# Output of a DFT surrogate for materials that may not exist (not first-principles results)

Compound; Symmetry; Case; Functional; Remark; Result
ZrLa₂O₅; Pnma; lanthanum self-interstitial, in the growth that favours it most; ML-r²SCAN with HSE06 band edges; further charges may be stable; formation energy with the Fermi level at midgap -0.8 eV
Ge₂BAs; I-42d; carbon on the arsenic site, in the growth that favours it most; ML-r²SCAN with HSE06 band edges; further charges may be stable; formation energy with the Fermi level at midgap 1.9 eV
TiSrN₂; P4/nmm; germanium on the titanium site, in the growth that favours it most; ML-r²SCAN with HSE06 band edges; further charges may be stable; formation energy with the Fermi level at midgap 1.1 eV
KScTe2As2O3; C2; As vacancy, in the growth that favours it most; ML-r²SCAN+rVV10 with HSE06 band edges; further charges may be stable; formation energy with the Fermi level at midgap 1.3 eV
PdSiSe₃; C2/m; hydrogen in an interstitial position; an ML model of the study of a defect (r²SCAN+rVV10, against HSE06's band edges); further charges may be stable; defect formation energy for a midgap Fermi level, minimized over the allowed atomic chemical potentials 1.3 eV
Cd₄MgTe₅; R3m; fluorine on the tellurium site, in the growth that favours it most; ML-r²SCAN+rVV10 with HSE06 band edges; further charges may be stable; formation energy with the Fermi level at midgap 1.8 eV
Mn2SnS6; C2/m; Sn vacancy, in the growth that favours it most; ML-r²SCAN+rVV10 with HSE06 band edges; further charges may be stable; formation energy with the Fermi level at midgap 2.4 eV
strontium yttrium oxide; Cmcm; oxygen vacancy, in the growth that favours it most; ML-r²SCAN with HSE06 band edges; further charges may be stable; formation energy with the Fermi level at midgap -1.6 eV
β-antimony trioxide; -; tin on the antimony site, in the growth that favours it most; ML-r²SCAN with HSE06 band edges; further charges may be stable; formation energy with the Fermi level at midgap 0.9 eV
C2H6Cd; P21/c; Dy on Cd's site; an ML model of the study of a defect (r²SCAN, against HSE06's band edges); further charges may be stable; defect formation energy for a midgap Fermi level, minimized over the allowed atomic chemical potentials 2.4 eV
scandium oxysulfide; P6₃/mmc; nitrogen on the oxygen site, in the growth that favours it most; ML-r²SCAN with HSE06 band edges; further charges may be stable; formation energy with the Fermi level at midgap 0.7 eV
CoAgS₂; I-42d; sulfur-on-cobalt antisite, in the growth that favours it most; ML-r²SCAN with HSE06 band edges; further charges may be stable; formation energy with the Fermi level at midgap 1.8 eV
GaCd₂AgSe₄; I-42m; indium on the cadmium site, in the growth that favours it most; ML-r²SCAN+rVV10 with HSE06 band edges; further charges may be stable; formation energy with the Fermi level at midgap 0.0 eV
CaB₂S₄; Fddd; sulfur vacancy, in the growth that favours it most; ML-r²SCAN with HSE06 band edges; further charges may be stable; formation energy with the Fermi level at midgap 3.0 eV
Sn₃GeO₈; Immm; chlorine on the oxygen site, in the growth that favours it most; ML-r²SCAN with HSE06 band edges; further charges may be stable; formation energy with the Fermi level at midgap 1.2 eV
Al₂InZnAsSe₄; C2; nitrogen on the selenium site; an ML model of the study of a defect (r²SCAN+rVV10, against HSE06's band edges, with one trapped carrier's self-interaction removed); further charges may be stable; defect formation energy for a midgap Fermi level, minimized over the allowed atomic chemical potentials 2.2 eV
CaB₂C₂; I4/mcm; aluminum on the carbon site, in the growth that favours it most; ML-r²SCAN with HSE06 band edges; further charges may be stable; formation energy with the Fermi level at midgap 4.6 eV
magnesium telluride; P6₃/mmc; germanium on the tellurium site, in the growth that favours it most; ML-r²SCAN+rVV10 with HSE06 band edges; further charges may be stable; formation energy with the Fermi level at midgap 1.8 eV
BeSiAsP; Cc; sulfur on the arsenic site, in the growth that favours it most; ML-r²SCAN with HSE06 band edges; further charges may be stable; formation energy with the Fermi level at midgap 1.0 eV
magnesium selenide; F-43m; lanthanum on the magnesium site, in the growth that favours it most; ML-r²SCAN+rVV10 with HSE06 band edges; further charges may be stable; formation energy with the Fermi level at midgap 0.7 eV
arsenic telluride; C2/m; oxygen in an interstitial position, in the growth that favours it most; ML-r²SCAN+rVV10 with HSE06 band edges; further charges may be stable; formation energy with the Fermi level at midgap 1.1 eV
thorium pyrophosphate; P2₁2₁2₁; silver in an interstitial position; an ML model of the study of a defect (r²SCAN, against HSE06's band edges); further charges may be stable; defect formation energy for a midgap Fermi level, minimized over the allowed atomic chemical potentials 1.6 eV
sinoite (disilicon dinitride oxide); -; hydrogen in an interstitial position; an ML model of the study of a defect (r²SCAN, against HSE06's band edges); further charges may be stable; defect formation energy for a midgap Fermi level, minimized over the allowed atomic chemical potentials 2.1 eV